Machine-learning estimates, not calculations

[ML-estimated HSE06] zinc-blende ZnSe [F-43m], Ba on Zn's site next to Ge on Zn's site: binding energy of the complex (p-type limit, E_F = E_v, positive = bound) = 0.2 eV
[estimated HSE06] hexagonal boron nitride, defect pair of a Sn atom occupying a B lattice site and interstitial H (Sn_B–H_i): binding energy of the complex ((Sn_B-H_i)^0 formed from Sn_B^1+ + H_i^1-, positive = bound) = 3.03 eV
[estimated HSE06] beta-trisilicon tetranitride [P63/m], defect pair of a La atom occupying a Si lattice site and a Zr atom occupying a Si lattice site (La_Si–Zr_Si): binding energy of the complex ((La_Si-Zr_Si)^0 formed from La_Si^0 + Zr_Si^0, positive = bound) = 0.36 eV
[ML-HSE06] c-diindium trioxide, defect pair of an Y atom occupying an In lattice site and an O interstitial (Y_In–O_i): binding energy of the complex (neutral pair from neutral constituents, positive = bound) = 0.48 eV
[estimated HSE06] GaN (gallium mononitride), defect pair of a Ga interstitial and interstitial Li (Ga_i–Li_i): binding energy of the complex ((Ga_i-Li_i)^0 formed from Ga_i^1+ + Li_i^1+ + 2 e⁻, positive = bound) = 0.39 eV
[ML-estimated HSE06] InGaZnO4 (indium gallium zinc oxide) [P2/m], defect pair of a Si atom occupying a Zn lattice site and a Ti atom occupying a Ga lattice site (Si_Zn–Ti_Ga), ordered alloy phase: binding energy of the complex ((Si_Zn-Ti_Ga)^3+ formed from Si_Zn^2+ + Ti_Ga^1+, positive = bound) = -0.51 eV
[ML-predicted HSE06] alpha-aluminum(III) oxide [R-3c], defect pair of a Li atom occupying an Al lattice site and a missing Al atom (Li_Al–v_Al): binding energy of the complex ((Li_Al-v_Al)^1- formed from Li_Al^1- + v_Al^0, positive = bound) = 1.03 eV
[surrogate HSE06] GaAs (gallium monoarsenide), defect pair of a Ti atom occupying a Ga lattice site and a Zn atom occupying a Ga lattice site (Ti_Ga–Zn_Ga): binding energy of the complex ((Ti_Ga-Zn_Ga)^1- formed from Ti_Ga^0 + Zn_Ga^1-, positive = bound) = 0.04 eV
[surrogate HSE06] cubic scandium sesquioxide, defect pair of a Sn atom occupying a Sc lattice site and a Ti atom occupying a Sc lattice site (Sn_Sc–Ti_Sc): binding energy of the complex ((Sn_Sc-Ti_Sc)^1+ formed from Sn_Sc^1+ + Ti_Sc^0, positive = bound) = 0.06 eV
[ML-HSE06] tetragonal SrTiO3 [I4/mcm], Si on Ti's site next to interstitial vanadium (V, which isn't a vacancy): binding energy of the complex ((Si_Ti-vanadium_i)^1+ formed from Si_Ti^0 + vanadium_i^1+, positive = bound) = 0.24 eV
[surrogate HSE06] ZnO (zinc monoxide), defect pair of an Al atom occupying a Zn lattice site and interstitial Cr (Al_Zn–Cr_i): binding energy of the complex ((Al_Zn-Cr_i)^1+ formed from Al_Zn^1+ + Cr_i^0, positive = bound) = -0.02 eV
[surrogate HSE06] Si (elemental silicon), defect pair of substitutional B and interstitial Li (B_Si–Li_i): binding energy of the complex ((B_Si-Li_i)^0 formed from B_Si^1- + Li_i^1+, positive = bound) = 0.34 eV
[ML-HSE06] rutile TiO2 [P42/mnm], Na on Ti's site next to interstitial Cu: binding energy of the complex ((Na_Ti-Cu_i)^1+ formed from Na_Ti^1- + Cu_i^2+, positive = bound) = 0.45 eV
[ML-estimated HSE06] monoclinic hafnium(IV) oxide [P21/c], defect pair of a Ti atom occupying a Hf lattice site and interstitial Cu (Ti_Hf–Cu_i): binding energy of the complex ((Ti_Hf-Cu_i)^3+ formed from Ti_Hf^0 + Cu_i^3+, positive = bound) = 0.52 eV
[estimated HSE06] zinc-blende CdTe [F-43m], Br on Te's site next to a vacancy of Te: binding energy of the complex ((Br_Te-v_Te)^3+ formed from Br_Te^1+ + v_Te^2+, positive = bound) = -0.38 eV
[ML-predicted HSE06] monoclinic zirconium(IV) oxide, defect pair of an Al atom occupying a Zr lattice site and an O interstitial (Al_Zr–O_i): binding energy of the complex (n-type limit, E_F = E_c, positive = bound) = 0.05 eV
[ML-estimated HSE06] cubic diamond (carbon), defect pair of substitutional N and substitutional vanadium: binding energy of the complex ((N_C-vanadium_C)^1- formed from N_C^0 + vanadium_C^1-, positive = bound) = 2.65 eV
[surrogate HSE06] CuAu-I ordered In0.5Ga0.5As [P-4m2], defect pair of a Ca atom occupying an In lattice site and a S atom occupying an As lattice site (Ca_In–S_As), ordered alloy phase: binding energy of the complex (neutral pair from neutral constituents, positive = bound) = 1.3 eV
[ML-HSE06] 2H-MoS2 [P63/mmc], F on S's site next to Sr on Mo's site: binding energy of the complex ((F_S-Sr_Mo)^0 formed from F_S^1+ + Sr_Mo^1-, positive = bound) = 2.01 eV
[ML-predicted HSE06] ordered Hf0.5Zr0.5O2 [Pc], defect pair of a Na atom occupying a Zr lattice site and a Ti atom occupying a Hf lattice site (Na_Zr–Ti_Hf), ordered alloy phase: binding energy of the complex ((Na_Zr-Ti_Hf)^3- formed from Na_Zr^3- + Ti_Hf^0, positive = bound) = 0.37 eV
[ML-estimated HSE06] 4H-carborundum, defect pair of a P atom occupying a Si lattice site and interstitial Fe (P_Si–Fe_i): binding energy of the complex ((P_Si-Fe_i)^1+ formed from P_Si^1+ + Fe_i^0, positive = bound) = 0.09 eV
[estimated HSE06] wurtzite beryllium monoxide [P63mc], defect pair of a Ge atom occupying a Be lattice site and a Li atom occupying a Be lattice site (Ge_Be–Li_Be): binding energy of the complex (neutral pair from neutral constituents, positive = bound) = 4.49 eV
[ML-HSE06] Ge (germanium), defect pair of substitutional Te and interstitial O (Te_Ge–O_i): binding energy of the complex ((Te_Ge-O_i)^2+ formed from Te_Ge^2+ + O_i^0, positive = bound) = 0.11 eV
[ML-HSE06] β-Ga2O3 [C2/m], As on O's site next to Si on Ga's site: binding energy of the complex ((As_O-Si_Ga)^6+ formed from As_O^5+ + Si_Ga^1+, positive = bound) = -1.36 eV